Machine-learning estimates, not calculations

compound  space group  case  functional  remark  result
zinc-blende SiGe  -  Al on Si's site next to Sc on Ge's site, an ordered alloy  ML-estimated HSE06  -  pair binding energy at total charge 0 0.11 eV
HfZrO4  Pc  P on Hf's site next to Si on Hf's site, an ordered alloy  surrogate HSE06  -  pair binding energy for a Fermi level at the host's own trapped hole's level 0.89 eV
4H-SiC  -  F on C's site next to I on C's site  estimated HSE06  shallow levels aren't counted  position of the +4/+3 level above the VBM 1.31 eV
bixbyite Y2O3  -  C-on-O substitution immediately neighbouring an interstitial Fe atom  surrogate HSE06  -  binding energy of the +1 complex 1.39 eV
GeO2  P42/mnm  Br interstitial in the -1 charge state, rutile  ML-r2SCAN  -  kinetic barrier to long-range diffusion 0.52 eV
wurtzite AlN  P63mc  nearest-neighbor pair of a Si atom occupying a N site and Sc replacing an Al atom  surrogate HSE06  -  binding energy in the neutral charge state 0.23 eV
wurtzite BeO  P63mc  K on Be's site next to interstitial F  ML-HSE06  shallow levels aren't counted  transition level for +1/0 relative to the VBM 1.14 eV
sphalerite ZnTe  -  nearest-neighbor pair of a Mn atom at an interstitial site and a vacant Zn site  estimated HSE06  shallow levels aren't counted  +1/0 transition level relative to the CBM (downward) 1.89 eV
zinc-blende InP  -  tantalum atom occupying an indium site next to an extra, interstitial copper atom  ML-estimated HSE06  -  binding energy of the pair in charge state +1 0.33 eV
zinc-blende ZnS  -  complex of Sc in place of one Zn atom and interstitial Cr  ML-predicted HSE06  -  binding energy (positive if they attract) (Sc_Zn(+1) + Cr_i(+2) → Sc_Zn–Cr_i(+3)) -0.75 eV
GaAs  -  Hf interstitial, q = +1, zinc-blende  surrogate r2SCAN  -  long-range migration barrier 1.99 eV
rutile TiO2  -  Sr_Ti substitution beside a Ga atom occupying a Ti site  ML-HSE06  -  neutral binding energy 0.64 eV
germanium  -  vacancy-assisted diffusion of substitutional vanadium on Ge sites, -1 charge state  surrogate r2SCAN  -  migration barrier 1.37 eV
sinoite (Si2N2O)  -  nearest-neighbour configuration of one As atom in place of a host O atom and one N atom in place of a host Si atom  surrogate HSE06  -  binding energy (positive if they attract) (between neutral defects) 3.36 eV
zinc-blende GaSb  F-43m  complex of substitutional tellurium on the antimony sublattice and a Na_i interstitial  ML-estimated HSE06  -  energy released by the reaction Te_Sb(+1) + Na_i(+1) + 2 e⁻ → Te_Sb–Na_i(0) 0.05 eV
MgO  Fm-3m  substitutional Be on the Mg site immediately neighbouring H at an interstitial site  ML-estimated HSE06  -  neutral binding energy 1.43 eV
monoclinic Ga2O3  -  Mn atom at an interstitial site beside a Nb atom occupying a Ga site  estimated HSE06  -  binding energy for all-neutral constituents 0.37 eV
ZnSe  F-43m  Sc interstitial, q = +3, zinc-blende  ML-estimated r2SCAN  -  migration enthalpy 1.35 eV
monoclinic HfO2  -  single Se atom replacing O in the first coordination shell of Lu on the Hf sublattice  ML-predicted HSE06  shallow levels aren't counted  transition level above valence band (+7/+5) 0.49 eV
SnO  -  Ge atom at an interstitial site in charge state +2, tetragonal  ML-predicted r2SCAN  -  migration barrier 0.88 eV
bixbyite In2O3  -  Si on In's site next to interstitial Li  ML-estimated HSE06  -  complex binding energy for total charge +2 0.1 eV
baddeleyite (ZrO2)  -  Sn on Zr's site next to interstitial O  estimated HSE06  shallow levels aren't counted  ε(+1/0) − E_V 1.06 eV
hafnon, HfSiO4  -  In atom occupying a Si site next to Sn in place of one Hf atom  ML-estimated HSE06  -  association energy for In_Si(-1) + Sn_Hf(0) → In_Si–Sn_Hf(-1) 0.25 eV
α-quartz SiO2  -  arsenic replacing a silicon atom next to a Li_i interstitial  ML-estimated HSE06  shallow levels aren't counted  transition level above valence band (+2/+1) 2.83 eV